Approximate values: calculated results with some random noise added.

Estimated (2−/3−) triple acceptor level below the conduction band for the complex formed by a missing beryllium atom and a lithium dopant on a beryllium site (VBe–LiBe) in wurtzite beryllium monoxide (P6<sub>3</sub>mc) (remark: Li_Be–v_Be can rearrange into a lower defect) (approximate HSE06): 6.38 eV.
Question: For a Σ5(310) grain boundary in molybdenum with carbon segregated to interstitial site 1, what is the segregation energy per defect in approximate r2SCAN? Answer: about -2.57 eV.
The approximate r2SCAN result for the unrelaxed work of separation of the crystalline HfMoN<sub>2</sub>/HfO<sub>2</sub> interface, interfacial oxygen 2 nm⁻² (remark: a learned potential made the glass) is 4.67 J m-2.
The approximate r2SCAN value of the E<sub>seg</sub> (from bulk Ge) for Cu as an interstitial at the interface of Si0.5Ge0.5 on Ge(001) (0.78×10¹⁴ per cm²) (remark: another sort of site lies lower; the alloy is an ordered stand-in) is about -0.31 eV.
Going by approximate r2SCAN+rVV10 with HSE06 band edges, the valence band offset of HfSeS with respect to WTe<sub>2</sub> for WTe2 on HfSeS (remark: unreliable, as it has next to no gap; this method failed a lab check: barrier for holes) should be -1.09 eV.
Within the approximate r2SCAN approximation, the (0/2−) transition level above the valence band for the complex formed by a missing nitrogen atom and a carbon dopant on a boron site (VN–CB) in h-boron nitride (P6<sub>3</sub>/mmc) (remark: C_B–v_N can rearrange into a lower defect) takes the value 3.52 eV.
The short answer is that the approximate r2SCAN solute segregation energy at the strongest trapping site for Mn solute in hcp Co at 850 K is about -0.59 eV.
This section concerns Bi<sub>2</sub>Se<sub>3</sub>/WS<sub>2</sub> bilayer, whose conduction band offset of Bi<sub>2</sub>Se<sub>3</sub> with respect to WS<sub>2</sub> in approximate r2SCAN+rVV10 with HSE06 band edges is -1.54 eV.
With the approximate r2SCAN functional, the ΔG<sub>seg</sub> (bulk → GB) for Ir in W at 600 K works out to about -1.7 eV.
